Estimates for ideal, clean interfaces

Task: estimate the ML-predicted r²SCAN+rVV10 result for orthorhombic Ta$_3$N$_5$(110)/orthorhombic Bi$_2$TeO$_6$(010).
Answer: ideal work of separation 1.72 J m-2

Q: What does ML-predicted r²SCAN+rVV10 give for Fe(110) on SnO2(101) (rutile structure) (remark: this method failed a lab check: a work of adhesion's change between two substrates)?
A: The ideal work of separation is 2.9 J m-2.

Q: What does ML-predicted r²SCAN+rVV10 give for hexagonal Hf$_2$S(10$\bar{1}$0)/fcc Cu(111)?
A: The ideal work of separation is 2.48 J m-2.

Task: estimate the ML-predicted r²SCAN+rVV10 result for L12 VIr$_3$(100)/monoclinic Sb$_2$AsS$_2$(20$\bar{1}$) (remark: this method failed a lab check: work of separation).
Answer: ideal work of separation 2.86 J m-2

Task: estimate the ML-predicted r²SCAN+rVV10 result for orthorhombic Nb$_5$B$_6$(010)/β′-TaRu(101).
Answer: ideal work of separation 4.54 J m-2

Task: estimate the ML-predicted r²SCAN+rVV10 result for cubic Pd$_{13}$Te$_3$(111)/bcc Nb(111).
Answer: ideal work of separation 5.01 J m-2

Q: What does ML-predicted r²SCAN+rVV10 give for Pm-3m NbIr3(100) on R-3m CdCN2(11-20) (remark: this method failed a lab check: work of separation)?
A: The ideal work of separation is 2.14 J m-2.

Q: What does ML-predicted r²SCAN+rVV10 give for cubic NiAl(110)/tetragonal Th$_2$N$_2$Te(101) (remark: this method failed a lab check: work of separation)?
A: The ideal work of separation is 1.16 J m-2.

Q: What does ML-predicted r²SCAN+rVV10 give for C15 LuIr$_2$(100)/rhombohedral Ti$_2$O$_3$(01$\bar{1}$2)?
A: The ideal work of separation is 2.95 J m-2.

Q: What does ML-predicted r²SCAN+rVV10 give for η′-Cu$_6$Sn$_5$(110)/cubic TiN(100)?
A: The ideal work of separation is 1.45 J m-2.

Q: What does ML-predicted r²SCAN+rVV10 give for monoclinic Ni$_3$Sn$_4$(20$\bar{1}$)/fcc Pb(111)?
A: The ideal work of separation is 1.61 J m-2.

Q: What does ML-predicted r²SCAN+rVV10 give for β-BeO$_2$H$_2$(101)/hexagonal MoTe$_2$(0001)?
A: The ideal work of separation is 0.21 J m-2.